A fitted model's guesses for materials that may not exist

[ML-HSE] Tl(TaO₃)₃ (space group R3̄c): estimated band-gap energy = 3.08 eV
[ML-r²SCAN] Li₃TiMn₃V₂O₁₂ (space group P4₃22): static relative permittivity = 19.2
[ML-r²SCAN with HSE06's shift] Se-Si-Sb-Te glass (32 at.% Si, 6 at.% Sb and 6 at.% Te, balance Se) (remark: a learned potential made the glass; this method failed a lab check): estimated Tauc optical gap = 2.00 eV
[ML-HSE] GeSi₂O₂ (space group C2): electronic dielectric constant = 5.59
[ML-r²SCAN] PdGa₂ (space group Fm3̄m), (111)-oriented surface: work function = 4.34 eV
[ML-r²SCAN] Ca₁₆Zr₁₅O₄₈ (space group P1̄), neutral O-site vacancy, O-rich limit: formation energy = 0.94 eV
[ML-r²SCAN+rVV10] Ti-Bi-Al-O glass (cation ratio Ti:Bi:Al = 45:33:22) (remark: a learned potential made the glass): mass per unit volume = 5.77 g/cc
[ML-r²SCAN+rVV10] two-layer Zr₂SiAsTe₂ (remark: this method failed a lab check): work of separation W_sep = 0.412 J m-2
[ML-r²SCAN+rVV10] ordered In₀.₅Ga₀.₅As (space group P1), (1̄12)-oriented surface: specific surface energy = 0.73 J m-2
[ML-r²SCAN] Nd₂ZrO₅ (space group Pnma) (remark: without LO-TO splitting): ω_max(Γ) = 711 1/cm
[ML-r²SCAN+rVV10] hexagonal InGaO₃(0001) on top of tetragonal NbBO₄(110) (remark: this method failed a lab check): W_sep = 1.34 J m-2
[ML-r²SCAN+rVV10] La3CdO (space group Pm-3m), (110) surface: work function = 2.69 eV